Surrogate-model predictions

When V (110)/Ta-terminated TaN (10$\bar{1}$1) (tungsten carbide type) is calculated with ML-r2SCAN+rVV10 (remark: this method has passed no lab check, and failed one on pairs that react), the ideal work of separation is 4.71 J/m². When Zn (0001)/matlockite-structured LaOCl (001) is calculated with ML-r2SCAN+rVV10 (remark: this method failed a lab check: a work of adhesion's change between two substrates), the ideal work of separation is 0.34 J/m². When bcc Na (110) grown on cubic Ti$_2$C (111) is calculated with ML-r2SCAN+rVV10, the ideal work of separation is 1.34 J/m². We ran ML-r2SCAN+rVV10 on Fm-3m LaSe(100) on Fm-3m NaBr(110) (remark: this method failed a lab check: work of separation) and found that its ideal work of separation is 0.45 J/m². We ran ML-r2SCAN+rVV10 on cubic NdSe (100) grown on tetragonal TmOI (001) (remark: this method failed a lab check: work of separation) and found that its ideal work of separation is 0.55 J/m². When cubic FeRh (100) grown on orthorhombic LiC (112) is calculated with ML-r2SCAN+rVV10 (remark: this method failed a lab check: work of separation), the ideal work of separation is 1.97 J/m². When hexagonal NbSe$_2$ (0001) grown on β-W (111) is calculated with ML-r2SCAN+rVV10, the ideal work of separation is 2.85 J/m². We ran ML-r2SCAN+rVV10 on B2 ErMg (100) grown on antifluorite Mg$_2$Si (110) (remark: this method failed a lab check: work of separation) and found that its ideal work of separation is 1.98 J/m².